Estimated by a model fitted to DFT

According to ML-r²SCAN+rVV10, Fm-3m TiC(100) on I4/m Hf5Te4(100) has a work per unit area to separate the interface into two free surfaces of 0.7 J m-2.